Rough figures, taken from calculations and perturbed at random.

Our approximate r2SCAN+rVV10 estimate of the work of separation for Fm-3m YSe(100) on Pmmn TaNi3(001) is 2.7 J/m².
Next is I-42m Cu2CdSnTe4(103) on Fm-3m CrN(100), where approximate r2SCAN+rVV10 puts the work of separation at 0.3 J/m².
[approximate r2SCAN+rVV10] The work of separation for P4/mmm TiAl(110) on Ia-3d Y3Al5O12(100) (remark: this method failed a lab check: work of separation) is about 1.51 J/m².
For P63/m Ti3Se4(10-10) on Pna21 MgSiN2(010) (remark: this method failed a lab check: work of separation), the work of separation expected from approximate r2SCAN+rVV10 is 1.25 J/m².
Within the approximate r2SCAN+rVV10 approximation, the work of separation for PbSe(100) [Fm-3m]/SrCuAs(10-10) [P63/mmc] takes the value about 1.29 J/m².
The work of separation for ZrSe2(0001) [P-3m1]/ZrS2(0001) [P-3m1], according to approximate r2SCAN+rVV10, is 0.22 J/m².
The approximate r2SCAN+rVV10 number for the work of separation of TiRu(111) [Pm-3m]/Zr2InN(0001) [P63/mmc] is about 4.3 J/m².
In the case of SrO2(001) [I4/mmm]/BaHCl(001) [P4/nmm], the work of separation from approximate r2SCAN+rVV10 is about 0.43 J/m².
For Hf2N2S(0001) [P-3m1]/Ge(111) [Fd-3m], we find the approximate r2SCAN+rVV10 work of separation to be about 0.63 J/m².
Checked the approximate r2SCAN+rVV10 work of separation for the LaB6(111)–Ca(111) interface and got about 0.87 J/m².
